{"formula": "CaMnTe2", "sg": "P21212, No. 18", "xc": "ML-r²SCAN+rVV10 and r²SCAN", "hole Frohlich coupling": 1.47}
{"formula": "SrAlH5", "sg": "Pna21, No. 33", "xc": "ML-r²SCAN", "hole Frohlich coupling": 2.17}
{"formula": "BaPtTeO6", "sg": "P312, No. 149", "xc": "ML-r²SCAN", "hole Frohlich coupling": 5.7}
{"formula": "MgPNS2", "sg": "R-3", "xc": "ML-r²SCAN+rVV10 and r²SCAN", "hole Frohlich coupling": 2.01}
{"formula": "SrCdSiS4", "sg": "I-4, No. 82", "xc": "ML-r²SCAN+rVV10 and r²SCAN", "hole Frohlich coupling": 3.4}
{"formula": "K2InGaH8", "sg": "Pnma, No. 62", "xc": "ML-r²SCAN", "hole Frohlich coupling": 6.5}
{"formula": "La2Ag2O2TeSe", "sg": "P4mm, No. 99", "xc": "ML-r²SCAN", "hole Frohlich coupling": 1.66}
{"formula": "Li2In2Se3S", "sg": "C2, No. 5", "xc": "ML-r²SCAN+rVV10 and r²SCAN", "hole Frohlich coupling": 1.26}
{"formula": "Ge(SeCl3)2", "sg": "P21/c, No. 14", "xc": "ML-r²SCAN", "hole Frohlich coupling": 5.0}
{"formula": "SrZrGe2O7", "sg": "C2, No. 5", "xc": "ML-r²SCAN", "hole Frohlich coupling": 6.1}
{"formula": "AgNbTeO6", "sg": "R-3m, No. 166", "xc": "ML-r²SCAN", "hole Frohlich coupling": 4.3}
{"formula": "Tl3V5O14", "sg": "P31m, No. 157", "xc": "ML-r²SCAN", "hole Frohlich coupling": 4.8}
{"formula": "Ca2V2O7", "sg": "P-1, No. 2", "xc": "ML-r²SCAN", "hole Frohlich coupling": 7.5}
{"formula": "La(NH3)(NH2)F2", "sg": "P21/c, No. 14", "xc": "ML-r²SCAN+rVV10 and r²SCAN", "hole Frohlich coupling": 7.1}
{"formula": "Sr3As4O13", "sg": "P-1, No. 2", "xc": "ML-r²SCAN", "hole Frohlich coupling": 15.1}
{"formula": "GdAsO3", "sg": "P-1, No. 2", "xc": "ML-r²SCAN", "hole Frohlich coupling": 4.7}
{"formula": "SbCuS2", "sg": "Pnma", "xc": "ML-r²SCAN+rVV10 and r²SCAN", "hole Frohlich coupling": 1.16}
{"formula": "CaLaAl3O7", "sg": "Cmm2, No. 35", "xc": "ML-r²SCAN", "hole Frohlich coupling": 8.0}
{"formula": "Cs4Hf2Pb3O12", "sg": "Cm, No. 8", "xc": "ML-r²SCAN", "hole Frohlich coupling": 5.3}
{"formula": "PrInSeO5", "sg": "P21, No. 4", "xc": "ML-r²SCAN", "hole Frohlich coupling": 6.7}
{"formula": "MgPtSc2O6", "sg": "R-3, No. 148", "xc": "ML-r²SCAN", "hole Frohlich coupling": 2.74}
{"formula": "La2YTaO7", "sg": "Imma, No. 74", "xc": "ML-r²SCAN", "hole Frohlich coupling": 4.0}
{"formula": "Ba4V2AsPO14", "sg": "P-1, No. 2", "xc": "ML-r²SCAN", "hole Frohlich coupling": 14.4}
{"formula": "CsLaF4", "sg": "Pnma", "xc": "ML-r²SCAN", "hole Frohlich coupling": 18.1}